Ir(111) (Fm-3m) on ZrSe2(0001) (P-3m1)
functional: ML-r2SCAN+rVV10
interface dipole potential: 0.34 eV

CuGeAsS (space group P4/nmm)
functional: ML-r2SCAN meta-GGA
imaginary part of the interband dielectric function at 1.25 eV: 6.3

AlPd3O2 (space group P6/mmm)
functional: ML-r2SCAN meta-GGA
D(EF): 0.368 per eV per atom

Ni6IrCu2 (space group C2/m)
functional: ML-r2SCAN meta-GGA
450 nm reflectance: 64.9 %

Pt5Cu2Al (space group I4/mmm)
functional: ML-r2SCAN meta-GGA
E_coh: 5.44 eV/atom

SrMgFe2O5 (space group P212121)
functional: ML-r2SCAN meta-GGA
largest atom-resolved magnetic moment: 3.68 μB

La2GaAl7 (space group P4mm)
functional: ML-r2SCAN meta-GGA
visible transmittance T_vis at a film thickness of 10 nm: 17.5 %

Zr2Ag4Ge2Ir7N (space group P-31m)
functional: ML-r2SCAN meta-GGA
minimum unscreened ħω_p over polarizations: 2.39 eV

Gd3Al (space group Pm-3m)
functional: ML-r2SCAN meta-GGA
energy of the lowest non-ferromagnetic order relative to the ferromagnetic state: 22 meV per magnetic atom

Fe(110)–NiGe(111) interface
functional: ML-r2SCAN+rVV10
equilibrium interfacial distance d0: 1.87 Å

LaScPd2SnTe (space group P-4m2)
functional: ML-r2SCAN meta-GGA
longitudinal sound velocity vL: 4.28 km s⁻¹

GaSi8Sb3Pt12Rh2 (space group P1)
functional: ML-r2SCAN meta-GGA
percentage of solar radiation absorbed by an opaque slab: 47.0 %

MgPd(100) (Pm-3m) on Ca2ZnN2(110) (I4/mmm)
functional: ML-r2SCAN+rVV10
interface dipole potential: 1.65 eV

KMgBr2Cl (space group P21/m)
functional: ML-r2SCAN+rVV10
universal anisotropy index A^U: 1.63

AlGeBi2 (space group P4/mmm)
functional: ML-r2SCAN+rVV10
cell volume per atom: 25.9 A^3/atom

Y6Mg5Cu2Ir5 (space group Fmm2)
functional: ML-r2SCAN meta-GGA
450 nm reflectance: 53.6 %